Task: estimate the ML-r2SCAN result for the (10-11) surface of HfTi2TaN4 in P-6m2.
Answer: surface energy σ 2.21 J/m2

Q: What does ML-r²SCAN with hybrid band edges give for amorphous Si1O1.45N0.36 on Si (remark: a learned potential made the glass; this method failed a lab check)?
A: The conduction band offset (CBO, Si1O1.45N0.36 minus Si) is 2.73 eV.